Task: estimate the ML-r2SCAN meta-GGA result for DyVP in P63/mmc.
Answer: shear modulus 70 GPa

Task: estimate the ML-r2SCAN+rVV10 result for melt-quenched amorphous Si17P6C66N11 (mass density 2.788 g cm⁻³) (remark: a learned potential made the glass).
Answer: energy of formation ΔEf 0.26 eV/atom

Q: What does ML-r2SCAN meta-GGA give for double perovskite Ba2LuNbO6 (remark: without LO-TO splitting)?
A: The highest Γ-point phonon frequency is 812 cm-1.

Q: What does ML-r2SCAN+rVV10 give for Ga4GeBi2Se in I-42m?
A: The predicted electronic band gap is 0.00 eV.

Task: estimate the ML-HSE06 hybrid DFT result for F replacing Te in ordered CdTe0.5Se0.5 in P-4m2 (remark: further charges may be stable).
Answer: donor level (0/+) above Ev 1.34 eV

Q: What does ML-r2SCAN+rVV10 with HSE06 band edges give for a Fm-3m CaF2(110)/Fd-3m Ge(100) stack?
A: The valence band offset (CaF2 relative to Ge) is -6.03 eV.

Q: What does ML-r2SCAN+rVV10 with HSE06 band edges give for P63/mcm Ta5N6(0001) on R-3 CrCl3(0001) (remark: this method failed a lab check)?
A: The electron barrier height is 0.91 eV.

Task: estimate the ML-r2SCAN meta-GGA result for gadolinium tantalate(10-1) surface in P21/c (from the bulk band edges).
Answer: VBM depth below vacuum 7.15 eV

Q: What does ML-r2SCAN meta-GGA give for a neutral missing Ni atom in Hf2Ni9Zn in P4/mmm (Ni-rich growth conditions)?
A: The energy of formation is 1.36 eV.

Task: estimate the ML-r2SCAN+rVV10 result for melt-quenched amorphous Ge6Sb32Se8S54 (remark: a learned potential made the glass).
Answer: mass per unit volume 3.97 g/cc

Task: estimate the ML-r2SCAN with hybrid band edges result for 4H-SiC covered by amorphous Y0.8Tm0.2O1.5 (remark: a learned potential made the glass; this method failed a lab check; 4f levels left out).
Answer: conduction band offset (Y0.8Tm0.2O1.5 relative to 4H-SiC) -0.14 eV

Task: estimate the ML-RPBE result for Pt3Ge(110) surface in Pnma.
Answer: E_ads(O) from RPBE 1.44 eV